Compound  Symmetry  Case  Method  Remark  Result
amorphous SiO2/HfO2 with a dipole layer of Te oxide (10.9×10¹⁴ cations/cm²)  -  -  ML-r2SCAN  a learned potential made the glass; this method failed a lab check; the HfO2 is largely crystalline  Vt shift -0.913 V
HfMg4Si2SnN8  P2_1/m  T = 300 K  ML-r2SCAN+rVV10  -  lattice thermal conductivity κl in the absence of isotopic disorder 20.6 W m⁻¹ K⁻¹
a-Al12.4Si9.5Ti8.4Y6.2O63.6  -  -  ML-r2SCAN  a learned potential made the glass  ε(0) 11.3
Al2GeSiTe6  Cc  -  ML-r2SCAN+rVV10  -  formation energy from the elements -0.27 eV atom⁻¹
NaLi3CdInP3  P-4m2  -  ML-HSE06 with spin-orbit coupling where it matters, averaged at 300 K  -  HSE06 mean hole effective mass mh* 0.49 m₀
Al3O5  P-1  -  ML-r2SCAN  -  formation energy from the elements -3.00 eV atom⁻¹
Mg3Cd4S7(11-20) slab  P6_3  from the bulk band edges  ML-r2SCAN  -  ionization potential 6.51 eV
C13H15CdI2N5  P-1  -  ML-r2SCAN+rVV10  -  shear elastic modulus 5.0 GPa
Ca2Sc2Al2Ga9Sn9  P1  -  ML-r2SCAN  -  predicted energy band gap 0.00 eV
La4Ni2O5  C2/m  (001) surface  ML-r2SCAN  -  electron work function 2.38 eV
Cr(110) on O-ended PdCoO2(0001) (delafossite structure)  -  -  ML-r2SCAN+rVV10  this method failed a lab check  reversible work per unit area to separate the interface into two free surfaces 4.27 J/m2
Cu3NbSe4  P-43m  -  ML-r2SCAN  without LO-TO splitting  maximum zone-center phonon frequency (no LO-TO splitting) 313 cm^-1
amorphous SiO2/HfO2 with an oxide layer of 75% Lu and 25% Sm  -  -  ML-r2SCAN  a learned potential made the glass; this method failed a lab check; the HfO2 is largely crystalline  Vt shift -0.300 V
indium nitride (10-10) (P6_3mc)/tin dioxide (101) (P4_2/mnm) stack  -  -  ML-r2SCAN+rVV10  this method failed a lab check  work per unit area to separate the interface into two free surfaces 1.71 J/m2
GeV3O9  P21/c  -  ML-r2SCAN+U  without LO-TO splitting  maximum zone-center phonon frequency (no LO-TO splitting) 1033 cm^-1
ditantalum nitride (0001) (P-31m) on ScAl3C3(10-10) (P6_3/mmc)  -  -  ML-r2SCAN+rVV10 with HSE06 band edges  this method failed a lab check  barrier height ΦBn 0.29 eV